{"formula": "orthorhombic rhodium ruthenium telluride Rh2RuTe6(101)", "sg": "Pnnm", "xc": "ML-r²SCAN+rVV10", "work function [eV]": 4.90}
{"formula": "orthorhombic thallium titanium oxide Tl4TiO4", "sg": "Pbca", "xc": "ML-r2SCAN", "electron effective mass [m_e]": 0.67}
{"formula": "tetragonal Nb5Se4(100) contact to tetragonal TlInSe2(100), coincidence cell 4", "xc": "ML-r²SCAN+rVV10 with HSE06 band edges", "remark": "this method failed a lab check", "electron barrier [eV]": -0.20}
{"formula": "Mg9In14GeS32", "sg": "P1", "xc": "ML-HSE06", "predicted band gap [eV]": 2.50}